Machine-learning estimates for possibly hypothetical materials (not simulated directly).

At the ML-r²SCAN level, Pd3Sn/Si (001), with Hf segregation shows an interfacial energy σ of 0.0 J m-2. According to ML-r²SCAN, HfGe2/Si (110), with Te segregation has an interfacial energy σ of 0.9 J m-2.